Machine-learning estimates, not calculations

Compound  Space group  System  Method  Remark  Result
α-Al2O3  -  As_O + V_O complex, q = +1  ML-estimated HSE06  -  migration barrier 2.9 eV
monoclinic HfO2  P21/c  N_O-Sc_Hf complex  ML-HSE06  -  binding energy of the complex formed via N_O(+3) + Sc_Hf(-1) → N_O–Sc_Hf(+2) 1.29 eV
bulk 2H-MoS2  -  complex of Li in place of one Mo atom and a Mo_i interstitial  estimated HSE06  -  binding energy (positive if they attract) (between neutral defects) 4.25 eV
bixbyite In2O3  Ia-3  carbon on the oxygen site paired with an extra, interstitial lithium atom  ML-predicted HSE06  shallow levels aren't counted  +3/+1 level, VBM-referenced 2.32 eV
zinc-blende ZnS  F-43m  Be on the Zn sublattice and the C-on-S substitution on neighbouring sites  ML-estimated HSE06  -  neutral binding energy 0.32 eV
α-GaN  -  Ta on Ga's site next to interstitial Ga  ML-HSE06  -  binding energy (positive if they attract) (between neutral defects) 1.55 eV
cubic BN  -  nearest-neighbor pair of a Be_i interstitial and a sodium atom occupying a boron site  ML-predicted HSE06  shallow levels aren't counted  thermodynamic charge transition level (-1/-2) from the valence band 5.77 eV
α-quartz SiO2  -  Li occupying one Si site adjacent to a single Ge atom replacing Si  ML-HSE06  -  binding energy, neutral complex from neutral partners 0.57 eV
diamond-cubic Ge  -  Sb occupying one Ge site adjacent to interstitial Be  ML-HSE06  -  pair binding energy (Sb_Ge(+1) + Be_i(0) → Sb_Ge–Be_i(+1)) 0.35 eV
SiC  P63mc  Bi migration by the vacancy mechanism, 4H, on C's site, paired with a vacancy of C, charge +2  surrogate HSE06  -  hopping barrier for long-range diffusion 6.59 eV
Hf0.5Zr0.5O2 in hafnia's polar orthorhombic form, with Hf and Zr in alternate (001) planes  -  B atom occupying a Hf site paired with the Hf vacancy  ML-estimated HSE06  -  binding energy in the neutral charge state 1.22 eV
beta-Ga2O3  C2/m  lithium replacing a gallium atom next to yttrium substituting for gallium  ML-HSE06  -  binding energy (positive if they attract) (between neutral defects) 0.57 eV